Estimates for ideal, clean interfaces

compound & theory & remark & result \\
\hline
cubic BaTe (100) with a rhombohedral BaSiF₆ (101̄0) overlayer & ML-predicted r2SCAN+rVV10 & - & ideal work of separation (W_sep) 0.37 J/m² \\
R-3m PdCoO2(01-15) on P63mc CdS(0001)A & ML-predicted r2SCAN+rVV10 & this method failed a lab check: work of separation & ideal work of separation (W_sep) 1.65 J/m² \\
hexagonal Pd₂Ge (112̄1) with a cubic Co₂MnSi (211) overlayer & ML-predicted r2SCAN+rVV10 & - & ideal work of separation (W_sep) 3.25 J/m² \\
rock-salt NiO (100) with an orthorhombic CaNb₂O₄ (010) overlayer & ML-predicted r2SCAN+rVV10 & - & ideal work of separation (W_sep) 0.76 J/m² \\
cubic MgRh₂O₄ (100) with a tetragonal TiAlN₂ (001) [rock salt (100)] overlayer & ML-predicted r2SCAN+rVV10 & this method failed a lab check: work of separation & ideal work of separation (W_sep) 3.99 J/m² \\
orthorhombic Nb₂C (100) with a hexagonal TaS₂ (0001) overlayer & ML-predicted r2SCAN+rVV10 & - & ideal work of separation (W_sep) 2.51 J/m² \\
cubic CoCr₂O₄ (110) with a cubic SrF₂ (110) overlayer & ML-predicted r2SCAN+rVV10 & - & ideal work of separation (W_sep) 1.02 J/m² \\
trigonal BaMg₂Sb₂ (0001) with a fcc Au (111) overlayer & ML-predicted r2SCAN+rVV10 & this method failed a lab check: work of separation & ideal work of separation (W_sep) 1.4 J/m² \\
In (101) deposited on ZnTiO₃ (0001) (ilmenite type) & ML-predicted r2SCAN+rVV10 & this method failed a lab check: a work of adhesion's change between two substrates & separation work 0.75 J/m² \\
C2/m Sr2Ru3O10(10-1) on P-6m2 MoC(10-10) & ML-predicted r2SCAN+rVV10 & - & ideal work of separation (W_sep) 2.64 J/m² \\
cubic YZn (100) with a tetragonal Ta₂B (211) overlayer & ML-predicted r2SCAN+rVV10 & - & ideal work of separation (W_sep) 3.37 J/m² \\
hexagonal Ti (0001) with a cubic CoAl (111) overlayer & ML-predicted r2SCAN+rVV10 & - & ideal work of separation (W_sep) 5.45 J/m² \\
half-Heusler YPtSb (100) with an orthorhombic KAs (001) overlayer & ML-predicted r2SCAN+rVV10 & - & ideal work of separation (W_sep) 0.92 J/m² \\
Pnma HfSi(210) on R-3m PdCoO2(0001) & ML-predicted r2SCAN+rVV10 & - & ideal work of separation (W_sep) 4.95 J/m² \\
orthorhombic Mo₂C (111) with a CsCl-type TbZn (100) overlayer & ML-predicted r2SCAN+rVV10 & - & ideal work of separation (W_sep) 3.92 J/m² \\
orthorhombic NiGe (101) with a tetragonal Y₂BiO₂ (101) overlayer & ML-predicted r2SCAN+rVV10 & - & ideal work of separation (W_sep) 1.41 J/m² \\